These calculated values have been blurred a little, so none is exact

Within approximate HSE06, a nearest-neighbor pair of a H_i interstitial and a vacant B site in c-BN is found to have a transition level above valence band (+1/0) of 0.57 eV.

Within approximate HSE06, the C_O-C_O complex in α-quartz SiO2 in P3221 is found to have a transition level above valence band (0/-1) of 5.56 eV.

Within approximate HSE06, O on F's site next to O on F's site in fluorite CaF2 is found to have a transition level above valence band (+2/+1) of 2.78 eV.

A vacant Si site beside P replacing a Si atom in SiGe, ordered as zinc blende (the real alloy is random) was studied in approximate HSE06 (remark: P_Si–v_Si(-2) can rearrange into a lower defect; P_Si–v_Si(-3) can rearrange into a lower defect; P_Si–v_Si can rearrange into a lower defect), where its thermodynamic charge transition level (-2/-3) from the valence band equals 1.11 eV.